Surrogate-model predictions

Within ML-predicted r2SCAN+rVV10, Ba₂MgWO₆ (100) deposited on CaCd₂Sb₂ (0001) is found to have a work of separation of 0.8 J/m².
Within ML-predicted r2SCAN+rVV10, P42/nmc ZrO2(101) on P63/mmc InSe(0001) is found to have a work of separation of 0.32 J/m².
Within ML-predicted r2SCAN+rVV10, Co (0001) on a caesium chloride-type RuSi (110) substrate (remark: this method has passed no lab check, and failed one on pairs that react) is found to have a work of separation of 3.82 J/m².
Mo (110) on a rock salt-type KBr (001) substrate was studied in ML-predicted r2SCAN+rVV10 (remark: this method failed a lab check: a work of adhesion's change between two substrates), where its work of separation equals 0.52 J/m².